Neural-network predictions (not calculations)

[ML-r²SCAN] Pd2ScCa2F15 (No. 156), at 300 K: isotopically pure κph = 1.0 W/(m K)
[ML-r²SCAN, from the Fermi surface] Cu3NiRe2Zr3 (No. 107): mean intraband plasma frequency = 3.6 eV
[ML-r²SCAN] BaHf4(PO4)6 (R-3), at 300 K: isotopically pure κph = 1.1 W/(m K)
[ML-r²SCAN] La4SrSi3O13(01-12) (No. 147): γ_surf = 1.0 J m⁻²
[ML-HSE06+D3] V4SrBaO4F16 (No. 139): estimated bandgap energy = 5.3 eV
[ML-r²SCAN] TiNi3 on AlN(000-1): interfacial energy γ = 2.3 J m⁻²
[ML-r²SCAN] crystalline Zr3BeC4 on amorphous Al2O3 with 4.5 O/nm² between them (remark: a learned potential made the glass; this method failed a lab check): effective gate work function φm,eff = 3.7 eV
[ML-r²SCAN+rVV10] a-Si25Al9S36Sb30 (remark: a learned potential made the glass): formation energy = -0.4 eV per atom
[ML-r²SCAN+rVV10 with HSE06 band edges] magnesium selenide (100) on copper indium diselenide (110): VBO (MgSe relative to CuInSe2) = -0.9 eV
[ML-r²SCAN+rVV10] Im-3m W(100) on Pm-3m K3AuO(110), fit 2 (remark: this method failed a lab check): work of separation = 1.2 J m⁻²
[an ML model of the study of adsorption in HSE06 (starting from r²SCAN+rVV10's structures)] Pt2Pd3Y(40-3) (No. 12): ΔE_ads(CO) at the HSE06 level = -2.1 eV
[ML-r²SCAN+rVV10] monolayer WSi2N4 on Nb(110): unrelaxed work of adhesion = 0.5 J m⁻²